Machine-learning estimates, not calculations

[ML-predicted r2SCAN+rVV10] Fm-3m Rh(111) on Imma Ca3GeO(121) (remark: this method failed a lab check: work of separation): interfacial work of separation = 1.88 J m⁻²
[ML-predicted r2SCAN+rVV10] MgTi2O5 (110) with a TeO3 (01-12) overlayer: interfacial work of separation = 1.98 J m⁻²
[ML-predicted r2SCAN+rVV10] Zr2InN (0001) with a V3Si (111) overlayer: interfacial work of separation = 4.16 J m⁻²
[ML-predicted r2SCAN+rVV10] ThGe (100) with a Cu15Si4 (100) overlayer: interfacial work of separation = 2.31 J m⁻²